Estimates, from a fitted model

Each compound, then its ML-estimated average atomic volume [Å³/atom]
Cs1 O2 Rh1 (R-3m) is 20.1
H₉C₈SeI₃O₂ is 14.88
Tl2TeO4 is 18.25
Ca1 Co9 Y2 is 14.95
Ba2 Ca2 O1 P2 is 25.8
CeCoIr2 is 16.57
F19 In2 Mg4 Ta1 is 13.03
As1 Cl8 O1 Re1 is 26.2
TbCrSb is 22.5
Hg1 V2 (I4/mmm) is 15.66
K₀.₁Cs₀.₉Fe₂S₃ is 24.9
LaB is 20.8
Br4 Cl5 In1 Li1 Sb1 is 29.6
H3 I1 O6 Sr2 is 13.11
Hf1 Se1 Y1 is 22.5
Cs2Re3O6 is 16.74
Nb₀.₂₅Ta₀.₇₅Se₂ is 21.7
I2 Na3 O8 Yb1 is 14.91
Sb3Te3Os2S6F28 is 17.39
Cs1 F7 K2 Si1 is 16.70
Pr3HfBi5 is 29.1
Ge1 Ho2 Pd2 is 19.92
Ba1 Mo2 O8 Rb2 is 18.22
Cd1 Mn2 Pb1 is 19.34